* a-Te-Sr-Ti-O (cation ratio Te:Sr:Ti = 76:16:8): ML-r2SCAN+rVV10 (remark: a learned potential made the glass) energy of formation ΔEf -1.56 eV atom⁻¹
* amorphous gallium tin indium hafnium oxide (Ga₀.₄₅Sn₀.₂₂In₀.₂₂Hf₀.₁₁O₁.₆₆₅): ML-r2SCAN+rVV10 (remark: a learned potential made the glass) Young's modulus 123 GPa
* monoclinic YZr₅ (space group Cm), (121̄) face: an ML model of the study of adsorption in HSE06 (starting from r2SCAN's structures) adsorption energy E_ads of H at the HSE06 level -1.26 eV
* cubic InB₃P₄ (space group P4̄3m), P on the In site (P(In)): ML-DD-RSH-CAM (remark: further charges may be stable) (-/0) acceptor level above the valence band 1.68 eV
* hexagonal CaIr₃InAl (space group P6̄m2): ML-r²SCAN estimated energy band gap 0.00 eV
* 1L PdS₂ on a PdBi₂ electrode: ML-r2SCAN+rVV10 unrelaxed work of separation W_sep 0.39 J m⁻²
* cubic Fe₆CdO₈ (space group Fm3̄m), (110) face: ML-BEEF-vdW, on RPBE's structures BEEF-vdW nitrogen adsorption energy E_ads 0.99 eV
* In0.5Al0.5Sb/Hg0.3125Mg0.6875S on InAs(001): ML-HSE06 + SOC (remark: this method failed a lab check) valence band step from Hg₀.₃₁₂₅Mg₀.₆₈₇₅S to In₀.₅Al₀.₅Sb 1.84 eV